Estimated by a model fitted to DFT

HfO2 (P21/c), Be hopping via vacancies, monoclinic, on Hf's site, paired with a vacancy of Hf, charge -6 | ML-predicted HSE06 | migration energy 1.88 eV
ZnTe (F-43m), migration of interstitial Zr, zinc-blende, charge +2 | ML-predicted HSE06 | kinetic barrier to long-range diffusion 1.52 eV
zinc-blende ZnSe, -1 state of Fe on the Zn site paired with a Zn vacancy | ML-estimated r2SCAN | activation energy for migration 1.37 eV
SnO2 (P42/mnm), Nb atom at an interstitial site [+5], rutile | ML-r2SCAN | long-range migration barrier 1.11 eV
bixbyite Y2O3, +2 state of O-site Te with an adjacent O vacancy | ML-r2SCAN | energy barrier for diffusion (excluding formation) 2.46 eV
zinc-blende CdTe, +3 state of mobile interstitial W | ML-predicted r2SCAN | activation energy for migration 1.24 eV
Al2O3 (R-3c), C migration by the vacancy mechanism, corundum, on Al's site, paired with a vacancy of Al, charge -2 | ML-estimated r2SCAN | long-range migration barrier 2.64 eV
tetragonal ZrO2, Fe(i)^+1 | surrogate r2SCAN | activation energy for migration 1.95 eV
rutile GeO2, interstitial In atoms in the +1 charge state | ML-r2SCAN | activation energy for migration 0.67 eV
β-Ga2O3, Ag_int with charge +2 | surrogate r2SCAN | rate-limiting migration barrier 0.29 eV
MgO, interstitial Cl [-1], rock-salt | ML-predicted r2SCAN | activation energy for migration 1.46 eV
SiC (P63mc), vacancy-mediated lutetium diffusion, 4H, on C's site, paired with a vacancy of C, charge +3 | ML-HSE06 | migration energy 5.56 eV